Machine-learning estimates, not calculations

| crystal | symmetry | system | theory | remark | result |
|---|---|---|---|---|---|
| 4H-SiC | P63mc | one Si atom in place of a host C atom next to Cd occupying one Si site | ML-HSE06 | shallow levels aren't counted | ε(+3/+2) − E_V 0.12 eV |
| monoclinic HfO2 | - | Br on O's site next to interstitial Na | estimated HSE06 | shallow levels aren't counted | transition level below conduction band (+2/0) 0.75 eV |
| θ-Al2O3 | - | Sn in place of one Al atom next to interstitial N | ML-predicted HSE06 | shallow levels aren't counted | transition level above valence band (+1/0) 2.08 eV |
| diamond cubic Si | - | V_Si-N_i complex | estimated HSE06 | - | association energy for v_Si(0) + N_i(0) → v_Si–N_i(0) 2.83 eV |
| beta-Ga2O3 | - | Al on Ga's site next to Ta on Ga's site | ML-predicted HSE06 | shallow levels aren't counted | E(+1/0) − E_VBM 3.85 eV |
| wurtzite GaN | P63mc | Cd on Ga's site next to interstitial N | ML-estimated HSE06 | shallow levels aren't counted | ε(+1/0) − E_V 0.96 eV |